Estimates, from a fitted model

# ML-estimated longitudinal wave velocity [km/s]; ML-estimated thermal conductivity [W/(m K)]; ML-estimated Debye temperature [K]; ML-estimated mean atomic volume [Å³ per atom]; ML-estimated formation enthalpy [eV/atom]
Rb2MnZn2Cl8 = 3.1 0.75 180 28 -1.77
SrTl2H2O5 = 4.1 1.7 270 12.7 -1.34
Ni4Sb6.5Sn5.5 = 4.4 30 250 23 -0.23
BaGa2SeS3 = 3.9 1.5 250 26 -1.42
NiP3S4 = 4.7 5.0 290 19.6 -0.34
Ho0.25Gd0.75 = 2.9 6.9 180 32 -0.09
Ce2Nb3CrO12 = 6.2 1.9 440 12.6 -3.18
Ag2Se0.84S0.16 = 3.1 0.25 150 20 -0.12
ZrWFe = 4.9 15 320 16.3 -0.15
As2H7BrO2 = 3.0 1.2 210 13.0 -0.51
AgCdGaTe3 = 3.3 0.8 170 31 -0.37
BaCuSb = 3.9 2.6 250 29 -0.75
Li2Hf4O9 = 5.4 5.0 430 12.0 -3.53
Li3InC2 = 5.5 10 400 13.2 -0.02
Al4Te3 = 3.9 2.3 240 27 -0.42
C2Pt3 = 4.4 23 240 12.7 0.25
Ni3Tb3W4 = 4.0 10 240 17.9 -0.16
Ga0.02Cu2Ge0.98Se3 = 3.7 1.7 250 22 -0.30
La3SiN = 4.6 12 260 25 -1.04
H13C6Cl (space group P-1, #2) = 3.6 2.7 280 9.0 -0.14
Zr0.672Cd0.9Ni0.98Fe0.448 (space group F-43m, #216) = 4.7 10 290 16.1 -0.28
EuNi5O3 = 5.2 8 340 11.7 -1.18